Surrogate-model predictions

The complex formed by W at the Al position and Ca at the Al position (W_Al–Ca_Al) in sapphire (Al2O3) was studied in ML-estimated HSE, where its Eb (positive means attraction) for neutral pair from neutral constituents equals 4.81 eV.

The complex formed by Cu at an interstitial site and Cu at an interstitial site (Cu_i–Cu_i) in monoclinic HfO2 was studied in ML-predicted HSE, where its Eb (positive means attraction) for Cu_i (q = +2) + Cu_i (q = +2) -> (Cu_i-Cu_i) (q = +4) equals -0.65 eV.

Within surrogate HSE, the complex formed by H at an interstitial site and Ta at the Ga position (H_i–Ta_Ga) in GaN is found to have an Eb (positive means attraction) for Ta_Ga (q = +1) + H_i (q = -1) -> (Ta_Ga-H_i) (q = 0) of 1.42 eV.